Approximate values: calculated results with some random noise added.

For reference, the approximate r²SCAN+rVV10 with HSE06 band edges ΔEv (GaSe relative to SnS) for a SnS/GaSe heterobilayer (remark: this method failed a lab check: barrier for holes) is about -0.99 eV.
Using approximate r2SCAN meta-GGA, we find that the ΔE_seg (deepest site) for a solid solution of platinum in molybdenum at a temperature of 500 K is -1.82 eV.
Next is an InTe(100)/CuMnAs(001) stack, where approximate r²SCAN+rVV10 puts the work of separation W_sep at about 1.23 J/m^2.
In the approximate HSE06 hybrid DFT description of zinc incorporated on the indium sublattice paired with interstitial fluorine (Zn_In–F_i) in bixbyite indium(III) oxide (remark: Zn_In–F_i(0) can rearrange into a lower defect; the host may rearrange around Zn_In–F_i(0); Zn_In–F_i can rearrange into a lower defect; F_i can rearrange into a lower defect), the pairing energy (positive = bound) for neutral defects is about 0.52 eV.
The approximate r²SCAN with HSE06 band edges value of the electron barrier height for the Lu–3C-SiC(110) interface (remark: this method failed its lab check) is about 0.66 eV.
